Formula	Symmetry	System	Theory	Remark	Result
Mo3P on AlAs(110)	-	-	ML-r2SCAN meta-GGA	-	areal energy density of the interface 1.4 J m-2
V3GeC (1 3 0)	No. 63	-	ML-r2SCAN meta-GGA	-	work function φ 4.5 eV
Mn2Ru2H (1 1 0)	No. 64	-	ML-r2SCAN meta-GGA	-	work function φ 4.3 eV
LaNiRhGa2	P4/nmm	(101) surface	ML-r2SCAN meta-GGA	-	work function φ 3.1 eV
monolayer MoS2 on Sb(01-12)	-	-	ML-r2SCAN+rVV10 with HSE06 band edges	this method failed a lab check	Schottky barrier to the conduction band 0.3 eV
LiYO2	No. 129	-	ML-r2SCAN meta-GGA	-	enthalpy of formation -3.1 eV per atom
BaTi0.5Ge0.5O3/Ba0.5Sr0.5TiO3 on K0.5Ag0.5TaO3(001)	-	-	an ML model of a dielectric-dependent hybrid+SOC	this method failed a lab check	valence band offset of the first layer with respect to the second layer -0.1 eV
Hf4Mg2Al2SiB12	P63/mmc	-	ML-DFT (PBEsol)	-	incompressibility 188 GPa
AlPSe2S2	No. 16	-	ML-GW (G0W0 from r2SCAN)	-	estimated energy gap 3.8 eV
cubic Fe4N(110) contact to rhombohedral BiI3(0001)	-	-	ML-r2SCAN+rVV10 with HSE06 band edges	this method failed a lab check	Schottky barrier to the conduction band 0.0 eV
cubic NaCl(100)/monoclinic TiS3(001) junction	-	-	ML-r2SCAN+rVV10 with HSE06 band edges	-	valence band offset of the film with respect to the substrate -1.7 eV
BaGe3TiO8	C2/m	-	ML-r2SCAN+U	-	modulus of elasticity in shear 40 GPa
K2UO2F4	No. 12	-	ML-r2SCAN meta-GGA	-	effective hole mass 12 mₑ
Tb10Er5Si12	No. 10	-	ML-r2SCAN meta-GGA	-	plasma frequency ω_p 1.6 eV
Y4Sn4Ge12Os7Au7	Im-3m	-	ML-r2SCAN meta-GGA	-	modulus of elasticity in shear 68 GPa
Fe3PtAl3Si	No. 146	-	ML-r2SCAN meta-GGA	-	estimated energy gap 0.0 eV